Values estimated by a neural network for possibly hypothetical materials.

Cr4O2SeS (space group No. 6) by ML-PBEsol+U (remark: without LO-TO splitting) -> highest zone-center phonon 530 cm⁻¹
HfBeZn2Ge2N6 (space group C2/m) by ML-DFT-r2SCAN (remark: without LO-TO splitting) -> highest zone-center phonon 812 cm⁻¹
CsGaSnTe4 (space group No. 125) by ML-r2SCAN+rVV10 (remark: without LO-TO splitting) -> highest zone-center phonon 229 cm⁻¹
CaMgS2 (space group No. 59) by ML-DFT-r2SCAN (remark: without LO-TO splitting) -> highest zone-center phonon 331 cm⁻¹
Cr2CoScO6 (space group No. 1) by ML-r2SCAN+U (remark: without LO-TO splitting) -> highest zone-center phonon 662 cm⁻¹
Ba3MgPtO6 (space group No. 167) by ML-DFT-r2SCAN (remark: without LO-TO splitting) -> highest zone-center phonon 597 cm⁻¹
BeS2 (space group No. 205) by ML-DFT-r2SCAN (remark: without LO-TO splitting) -> highest zone-center phonon 533 cm⁻¹
Ga12CoSi2Rh (space group No. 12) by ML-DFT-r2SCAN (remark: without LO-TO splitting) -> highest zone-center phonon 342 cm⁻¹
CuNb13O33 (space group No. 5) by ML-DFT-r2SCAN (remark: without LO-TO splitting) -> highest zone-center phonon 962 cm⁻¹
Be4Te3P4 (space group No. 43) by ML-r2SCAN+rVV10 (remark: without LO-TO splitting) -> highest zone-center phonon 617 cm⁻¹
MnRuLi3 (space group Cmcm) by ML-DFT-r2SCAN (remark: without LO-TO splitting) -> highest zone-center phonon 478 cm⁻¹
Ag3HgGaTe4 (space group No. 215) by ML-r2SCAN+rVV10 (remark: without LO-TO splitting) -> highest zone-center phonon 188 cm⁻¹
Li10Ta2S5O5 (space group R32) by ML-DFT-r2SCAN (remark: without LO-TO splitting) -> highest zone-center phonon 805 cm⁻¹
AlPSe4 (space group No. 146) by ML-r2SCAN+rVV10 (remark: without LO-TO splitting) -> highest zone-center phonon 470 cm⁻¹
Zn4I3BrF4 (space group No. 13) by ML-r2SCAN+rVV10 (remark: without LO-TO splitting) -> highest zone-center phonon 451 cm⁻¹
Bi2W3O12 (space group No. 15) by ML-DFT-r2SCAN (remark: without LO-TO splitting) -> highest zone-center phonon 954 cm⁻¹